Machine-learning estimates, not calculations

Q: What does ML-estimated r²SCAN give for N diffusing interstitially in 3C-SiC (charge state -1)?
A: The migration barrier is 2.34 eV.

Q: What does estimated r²SCAN give for Mn diffusing interstitially in zinc-blende GaP (charge state +1)?
A: The migration barrier is 0.58 eV.

Q: What does ML-r²SCAN give for Ti migration by the vacancy mechanism in GaSb (F-43m) (zinc-blende, on Ga's site, paired with a vacancy of Ga, charge +2)?
A: The migration barrier is 1.7 eV.

Task: estimate the ML-r²SCAN result for Sb diffusing interstitially in tetragonal ZrO₂ (charge state +1).
Answer: migration barrier 1.43 eV

Q: What does ML-HSE06 give for Mo diffusing interstitially in zinc-blende ZnTe (charge state +1)?
A: The migration barrier is 1.1 eV.

Task: estimate the surrogate r²SCAN result for Sb diffusing interstitially in corundum Al₂O₃ (charge state +1).
Answer: migration barrier 2.12 eV

Q: What does surrogate r²SCAN give for C diffusing interstitially in zinc-blende CdTe (charge state -1)?
A: The migration barrier is 0.7 eV.

Task: estimate the estimated HSE06 result for P diffusing interstitially in zinc-blende AlAs (charge state +3).
Answer: migration barrier 1.4 eV

Q: What does surrogate HSE06 give for S diffusing interstitially in rutile SnO₂ (charge state -2)?
A: The migration barrier is 0.41 eV.

Q: What does ML-predicted r²SCAN give for migration of the S_{O}–v_{O} pair in zircon-type ZrSiO₄ (charge state -2)?
A: The migration barrier is 4.24 eV.

Task: estimate the surrogate r²SCAN result for migration of the Se_{O}–v_{O} pair in zircon-type HfSiO₄ (charge state +2).
Answer: migration barrier 3.03 eV

Q: What does ML-r²SCAN give for Ti diffusing interstitially in orthorhombic Si₂N₂O (charge state +3)?
A: The migration barrier is 0.98 eV.